# Properties predicted by machine learning (not simulated directly)

With ML-HSE06 + spin-orbit coupling, we obtain for the In0.125Ga0.875As0.5625Sb0.4375–AlAs0.4375Sb0.5625 heterointerface on a (001) In0.75Al0.25P substrate (remark: this method failed a lab check) a barrier height for holes going from the first layer to the second layer of 0.37 eV.